ML-r²SCAN+rVV10 predicts that melt-quenched amorphous As-S-Ga (35 at.% S and 30 at.% Ga, balance As) (remark: a learned potential made the glass) has a density (d) of 4.08 g/cm^3.
ML-r²SCAN+rVV10 gives melt-quenched amorphous indium tin silicon oxide (In₀.₈₃Sn₀.₀₈Si₀.₀₉O₁.₅₈₅) (remark: a learned potential made the glass) a density (d) of 6.49 g/cm^3.
ML-r²SCAN+rVV10 gives amorphous Si66Ta29B5 oxynitride with 45% N (remark: a learned potential made the glass) a density (d) of 4.75 g/cm^3.
ML-r²SCAN+rVV10 gives melt-quenched amorphous Co-Te-Ge (34 at.% Te and 11 at.% Ge, balance Co) (remark: a learned potential made the glass) a density (d) of 7.14 g/cm^3.
ML-r²SCAN+rVV10 gives melt-quenched amorphous SrAlON (51.5 at.% Sr, 5.1 at.% Al, 12.2 at.% O and 31.3 at.% N) (remark: a learned potential made the glass) a density (d) of 4.03 g/cm^3.
ML-r²SCAN+rVV10 predicts that melt-quenched amorphous Se-Ge-Te (24 at.% Ge and 20 at.% Te, balance Se) (remark: a learned potential made the glass) has a density (d) of 4.49 g/cm^3.
ML-r²SCAN+rVV10 gives melt-quenched amorphous indium germanium tungsten oxide (Ge/(In+Ge+W) = 0.35, W/(In+Ge+W) = 0.13) (remark: a learned potential made the glass) a density (d) of 6.02 g/cm^3.
ML-r²SCAN+rVV10 gives amorphous Ta90Sr10 oxide (remark: a learned potential made the glass) a density (d) of 7.33 g/cm^3.
ML-r²SCAN+rVV10 predicts that melt-quenched amorphous silicon aluminum phosphorus oxide (Al/(Si+Al+P) = 0.23, P/(Si+Al+P) = 0.05) (remark: a learned potential made the glass) has a density (d) of 2.31 g/cm^3.
ML-r²SCAN+rVV10 gives amorphous Al57Hf43 oxynitride with 20% N (remark: a learned potential made the glass) a density (d) of 6.49 g/cm^3.
ML-r²SCAN+rVV10 predicts that melt-quenched amorphous aluminum calcium oxide (Ca/(Al+Ca) = 0.36) (remark: a learned potential made the glass) has a density (d) of 2.95 g/cm^3.
ML-r²SCAN+rVV10 predicts that amorphous Ti53Bi20Te18Al9 oxide (remark: a learned potential made the glass) has a density (d) of 5.31 g/cm^3.
ML-r²SCAN+rVV10 predicts that amorphous Ge65Bi35 oxide (remark: a learned potential made the glass) has a density (d) of 5.85 g/cm^3.
ML-r²SCAN+rVV10 gives melt-quenched amorphous aluminum tantalum silicon niobium oxide (Ta/(Al+Ta+Si+Nb) = 0.24, Si/(Al+Ta+Si+Nb) = 0.12, Nb/(Al+Ta+Si+Nb) = 0.06) (remark: a learned potential made the glass) a density (d) of 4.63 g/cm^3.
ML-r²SCAN+rVV10 gives amorphous Zr18Sb28Se50S4 (remark: a learned potential made the glass) a density (d) of 5.22 g/cm^3.
ML-r²SCAN+rVV10 gives melt-quenched amorphous titanium tantalum niobium oxide (Ti₀.₇₇Ta₀.₁₈Nb₀.₀₅O₂.₁₁₅) (remark: a learned potential made the glass) a density (d) of 4.86 g/cm^3.
ML-r2SCAN predicts that amorphous Co41B22Fe22Pd15 (remark: a learned potential made the glass) has a density (d) of 8.49 g/cm^3.
ML-r²SCAN+rVV10 gives melt-quenched amorphous SiMgON (22 at.% Si, 19.5 at.% Mg, 48.6 at.% O and 9.9 at.% N) (remark: a learned potential made the glass) a density (d) of 2.82 g/cm^3.
ML-r²SCAN+rVV10 gives amorphous Hf65P23Al12 oxide (remark: a learned potential made the glass) a density (d) of 6.89 g/cm^3.
ML-r²SCAN+rVV10 predicts that amorphous Ta77Zr14B6Si3 oxide (remark: a learned potential made the glass) has a density (d) of 6.90 g/cm^3.
ML-r²SCAN+rVV10 predicts that melt-quenched amorphous silicon tin zinc oxide (Sn/(Si+Sn+Zn) = 0.33, Zn/(Si+Sn+Zn) = 0.28) (remark: a learned potential made the glass) has a density (d) of 4.53 g/cm^3.
ML-r²SCAN+rVV10 predicts that melt-quenched amorphous boron silicon lanthanum oxide (Si/(B+Si+La) = 0.35, La/(B+Si+La) = 0.24) (remark: a learned potential made the glass) has a density (d) of 3.47 g/cm^3.
ML-r²SCAN+rVV10 gives melt-quenched amorphous phosphorus tellurium oxide (Te/(P+Te) = 0.29) (remark: a learned potential made the glass) a density (d) of 3.73 g/cm^3.
ML-r²SCAN+rVV10 predicts that melt-quenched amorphous LaSiHfON (28.5 at.% La, 9.6 at.% Si, 2 at.% Hf, 47.3 at.% O and 12.6 at.% N) (remark: a learned potential made the glass) has a density (d) of 5.84 g/cm^3.